These calculated values have been blurred a little, so none is exact

[approximate HSE06 hybrid DFT] ordered crystalline IGZO (space group P2/m, #10), interstitial Sb diffusion, charge state +5 (remark: In r2SCAN a form with the displaced host atom further from the guest, or the host further rearranged, lies up to 0.8 eV below the lowest compact form; The lowest form's or the saddle's largest moves, in the smaller cell and then in HSE06, add up to over 0.8 Å, so HSE06's value is less sure): ΔE_m ([0 1 0] direction) = 2.25 eV
[approximate r2SCAN meta-GGA] ZnSe (space group F-43m), Au migration by the interstitial mechanism, zinc-blende, charge +1: migration barrier for 3D diffusion = 0.04 eV
[approximate r2SCAN meta-GGA] polar orthorhombic hafnium oxide (space group Pca21, #29), interstitial vanadium diffusion, charge state +5: ΔE_m ([0 0 1] direction) = 2.02 eV
[approximate r2SCAN meta-GGA] bixbyite scandium oxide (space group Ia-3, #206), interstitial Sb diffusion, charge state +1: migration barrier for 3D diffusion = 2.56 eV
[approximate r2SCAN meta-GGA] AlAs (space group F-43m), B migration by the interstitial mechanism, zinc-blende, charge +1: migration barrier for 3D diffusion = 0.23 eV
[approximate HSE06 hybrid DFT] ordered zincblende GaInAs2 (space group P-4m2, #115), interstitial W diffusion, charge state +2, unpaired electrons: 2 (remark: The search reached its limit of time before it had tried every likely hop, so a lower path is likelier than usual; If the spin changes on the way, to 4 unpaired electrons, the barrier in HSE06 could be as low as 0.90 eV): 2D migration barrier in the (0 0 1) plane = 1.16 eV
[approximate r2SCAN meta-GGA] zircon-type hafnium silicate (space group I41/amd, #141), interstitial Pd diffusion, charge state 0: ΔE_m ([0 0 1] direction) = 0.04 eV
[approximate r2SCAN meta-GGA] monoclinic zirconia (space group P21/c, #14), vacancy-mediated Si diffusion on the Zr sublattice, charge state -4: 2D migration barrier in the (0 1 -1) plane = 4.57 eV